Estimated by a model fitted to DFT

ML-predicted r²SCAN+rVV10 run on cubic SrTl(110)/InSe(0001) (P63/mmc) interface (remark: this method failed a lab check: work of separation) finished: work of separation = 0.7 J/m²
ML-predicted r²SCAN+rVV10 run on orthorhombic Zr2Se(100)/cubic VRh3(100) interface finished: work of separation = 3.5 J/m²
ML-predicted r²SCAN+rVV10 run on tetragonal CoSn2(101)/orthorhombic Cu2MgSiSe4(010) interface (remark: this method failed a lab check: work of separation) finished: work of separation = 0.7 J/m²
ML-predicted r²SCAN+rVV10 run on hexagonal LiO(0001)/cubic Ar(111) interface finished: work of separation = 0.2 J/m²
ML-predicted r²SCAN+rVV10 run on hexagonal ThNi2(0001)/monoclinic Nb6C5(110) interface finished: work of separation = 4.3 J/m²
ML-predicted r²SCAN+rVV10 run on rhombohedral PtCoO2(11-20)/trigonal BiPO4(10-10) interface (remark: this method failed a lab check: work of separation) finished: work of separation = 1.1 J/m²
ML-predicted r²SCAN+rVV10 run on orthorhombic CrB4(100)/cubic GaSb(100) interface (remark: this method failed a lab check: work of separation) finished: work of separation = 2.7 J/m²
ML-predicted r²SCAN+rVV10 run on Ce(001) on a TiSi-terminated Mn5Si3-type Ti5Si3(10−11) substrate (remark: this method has passed no lab check, and failed one on pairs that react) finished: work of separation = 2.9 J/m²